Within ML-DFT (r2SCAN), S3 Sc8 Se3 Si1 (R-3m) is found to have a bulk modulus B of 84 GPa.

Within ML-r²SCAN+rVV10, Ca2Sn5Te7 (calcium tin telluride) (Immm) is found to have a bulk modulus B of 44.5 GPa.

Zr2Bi (P4/nmm) was studied in ML-DFT (r2SCAN), where its bulk modulus B equals 94 GPa.

Within ML-DFT (r2SCAN), the V-Co-Pt compound V3CoPt4 (I4/mmm) is found to have a bulk modulus B of 217 GPa.